BaZn2As2 (116) (I4/mmm) | ML-DFT (r2SCAN) | surface formation energy 0.5 J m-2
PdCoO2(01-12) on top of V2O5(001) | ML-r²SCAN+rVV10 (remark: this method failed a lab check) | ideal work of separation (W_sep) 0.8 J m-2
Y3MgO (111) (Pm-3m) | ML-r²SCAN+rVV10 | WF 3.8 eV
ordered TiGe0.75Si0.25 (014) (P21/m) | ML-RPBE | DFT (RPBE) adsorption energy for H* -0.1 eV